Rough figures, taken from calculations and perturbed at random.

Evaluating the (+/0) CTL below the CBM for a complex of a calcium dopant on an aluminum site and the hydrogen interstitial in wurtzite AlN with approximate hybrid DFT (HSE06) gives about 5.60 eV.
In the approximate r2SCAN+rVV10 with HSE06 band edges description of LaSF(001) on a Sb2S3(100) substrate, the CBO (LaSF − Sb2S3) is -0.57 eV.
When interstitial H next to interstitial H in HfSiO4 (I41/amd) is treated with approximate hybrid DFT (HSE06), the (2+/0) CTL above the VBM is about 3.7 eV.
At the approximate r2SCAN (VASP, relaxed) level, the segregation energy E_seg from the bulk for the P dopant occupying Si site 1 in layer 3 of an amorphous Ti0.50(Si,Ge)0.50 contact to Si0.5Ge0.5 (3 Ge and 1 Si nearest neighbors, sample 7) is about -0.57 eV.
With the approximate r2SCAN+rVV10 with HSE06 band edges functional, the Schottky barrier Φ_n for Au(111) on top of Ti-terminated PbTiO3(100) works out to about 1.76 eV.
For a complex of an oxygen dopant on a carbon site and an oxygen dopant on a carbon site in 3C-SiC, the ΔE relative to the closest pair (lowest found, q = +4, d = 4.36 Å) at the approximate DFT (r2SCAN) level of theory is about -0.45 eV.
Property: dopant energy at the interface relative to that in bulk In0.25Ga0.75As; system: Bi in place of As at the interface of In0.25Ga0.75As on GaAs(001) (1.56×10¹⁴ per cm²); approximate DFT (r2SCAN) value: about -0.02 eV.
Our approximate hybrid DFT (HSE06) estimate of the dopant energy at the interface relative to that in bulk GaAs for O as an interstitial at the interface of GaAs on Ge(001) (1.55×10¹⁴ per cm²) (remark: a nearly equal site gives another shift) is -0.6 eV.
The approximate r2SCAN+rVV10 with HSE06 band edges VBO (WSeS − MoSeTe) for a vertical MoSeTe/WSeS heterostructure of monolayers (remark: this method failed a lab check: barrier for holes) is -0.4 eV.
Method: approximate DFT (r2SCAN); property: unrelaxed work of separation; structure: a largely disordered Al/a-Al2O3 stack, interfacial oxygen 7 nm⁻² (remark: a learned potential made the glass); value: about 3.2 J/m2.
If you need the segregation energy E_seg from the bulk for B substituting for Si in plane 2 (site 1, 4 Si neighbors) at the a-Ti0.50Si0.50/Si interface, sample 23, approximate r2SCAN (Ansatz, on VASP's structure, k points: 4) gives about -0.56 eV.
In the case of a complex of a carbon dopant on a sulfur site and a molybdenum-site vacancy in 2H-MoS2 (remark: C_S–v_Mo can rearrange into a lower defect), the association energy for neutral defects (energy released on pairing) from approximate hybrid DFT (HSE06) is about 2.41 eV.
Checked the approximate DFT (r2SCAN) migration energy barrier along the [0 0 1] direction for S migration by the vacancy mechanism in GeO2 (P3121, α-quartz, on O's site, paired with a vacancy of O, charge 0) (remark: The program warned of excitonic_instability at the lowest form or on the highest hop, so an electronic state may not be the lowest; At the highest saddle the closed shell isn't the lowest electronic state) and got about 3.6 eV.
The migration barrier in the (0 0 1) plane that approximate DFT (r2SCAN) assigns to calcium hopping between interstitial positions in WSe2 (tungsten selenide) (P6_3/mmc, No. 194, bulk 2H, 2+ charge state) (remark: r2SCAN's barrier changed by -0.26 eV from the smaller supercell to the larger, so it may not be converged in the cell's size) is about 1.55 eV.
With approximate DFT (r2SCAN), the upper bound on the 3D migration barrier for germanium hopping between interstitial positions in SiC (P6_3mc, No. 186, 4H, 2+ charge state) is about 2.62 eV.
The short answer is that the approximate r2SCAN+rVV10 with HSE06 band edges VBO (GeSe − BiOCl) for a vertical BiOCl/GeSe heterostructure of monolayers (remark: this method failed a lab check: barrier for holes) is about 3.30 eV.
For the Pt host with Ag solute at T = 500 K, the approximate DFT (r2SCAN) E_seg at the most stable site is about -0.23 eV.
